- La3Zn2Tl (P4/mmm): ML-r²SCAN bulk modulus 48.9 GPa
- Co4 Ga1 In3 Lu4 (P-3m1): ML-PBEsol bulk modulus 103 GPa
- Ag1 Ba3 Ca16 Ru4 (F-43m): ML-r2SCAN+rVV10 bulk modulus 25.0 GPa
- Li3 Ru2 Tm4 (P6<sub>3</sub>cm): ML-r²SCAN bulk modulus 55 GPa
- Ca3 Hf6 O22 Sr2 V2 (R-3m): ML-r²SCAN bulk modulus 174 GPa
- Cd2 Cu2 O5 (P4<sub>2</sub>/m): ML-r²SCAN bulk modulus 135 GPa
- Mg1 Sc2 Ti1 (P4/mmm): ML-r²SCAN bulk modulus 58 GPa
- Cu6AuNi (P-6m2): ML-r²SCAN bulk modulus 170 GPa
- As1 P1 Pt1 (P2<sub>1</sub>/c): ML-r²SCAN bulk modulus 159 GPa
- Ga2 La1 Mg4 (P4<sub>2</sub>/mnm): ML-r2SCAN+rVV10 bulk modulus 52 GPa
- Ba1 Mg1 O2 (P3<sub>1</sub>21): ML-r2SCAN+U bulk modulus 87 GPa
- H1 O3 Rb1 Se1 (P-1): ML-r²SCAN bulk modulus 21.7 GPa